Neural-network predictions (not simulated directly).

We ran ML-r²SCAN with HSE06 band edges on hydrogen at an interstitial site in La8Ti6Cd2Hg14O33 (P-1) (in the growth that favours it most) (remark: further charges may be stable) and found that its formation energy at the VBM for charge state +1 is -0.7 eV.
We ran ML-r²SCAN on Ca8HfZn2Pt3Au (I-4m2) and found that its Pugh's ratio B/G is 2.2.